Rough figures, taken from calculations and perturbed at random.

According to approximate hybrid DFT (HSE06), the transfer energy from bulk Si to bulk Ge for Na as an interstitial at the interface of Ge on Si(001) (1.69×10¹⁴ per cm²) equals about -0.3 eV.
Approximate hybrid DFT (HSE06) predicts the partitioning energy (bulk Si$_{0.5}$Ge$_{0.5}$ minus bulk Si) for substitutional Ga on Ge or Si sites at the Si$_{0.5}$Ge$_{0.5}$/Si(001) interface (1.69 × 10¹⁴ atoms per square centimeter) (remark: the alloy is an ordered stand-in) to be about -0.4 eV.
For reference, the approximate DFT (r2SCAN) partitioning energy (bulk Si$_{0.75}$Ge$_{0.25}$ minus bulk Si) for an interstitial lithium impurity at the film-substrate interface of Si$_{0.75}$Ge$_{0.25}$ on Si(001) (1.69 × 10¹⁴ atoms per square centimeter) (remark: the alloy is an ordered stand-in) is about -0.13 eV.
Method: approximate DFT (r2SCAN); property: partitioning energy (bulk In$_{0.5}$Ga$_{0.5}$P minus bulk GaAs); structure: antimony sitting on arsenic or phosphorus sites where the In$_{0.5}$Ga$_{0.5}$P layer meets the underlying GaAs(001) (1.56 × 10¹⁴ atoms per square centimeter); value: about 0.12 eV.
Turning to bismuth sitting on arsenic or phosphorus sites where the In$_{0.5}$Ga$_{0.5}$As layer meets the underlying InP(001) (1.43 × 10¹⁴ atoms per square centimeter), the approximate DFT (r2SCAN) partitioning energy (bulk In$_{0.5}$Ga$_{0.5}$As minus bulk InP) amounts to -0.10 eV.
The approximate hybrid DFT (HSE06) data give the energy to move the impurity from the Si$_{0.25}$Ge$_{0.75}$ interior to the germanium interior for the Ge/Si$_{0.25}$Ge$_{0.75}$(001) heterojunction with an interfacial Ge or Si atom replaced by Sn (1.59 × 10¹⁴ atoms per square centimeter) (remark: the alloy is an ordered stand-in) as 0.14 eV.
Here the partitioning energy (bulk Si$_{0.75}$Ge$_{0.25}$ minus bulk Si) for an interstitial oxygen impurity at the film-substrate interface of Si$_{0.75}$Ge$_{0.25}$ on Si(001) (1.69 × 10¹⁴ atoms per square centimeter) (remark: the alloy is an ordered stand-in; a nearly equal site gives another shift) is given by approximate DFT (r2SCAN) as -0.02 eV.
Question: For Te in place of As at the interface of In0.25Ga0.75As on GaAs(001) (1.56×10¹⁴ per cm²), what is the partitioning energy (bulk In$_{0.25}$Ga$_{0.75}$As minus bulk GaAs) in approximate hybrid DFT (HSE06)? Answer: about -0.13 eV.
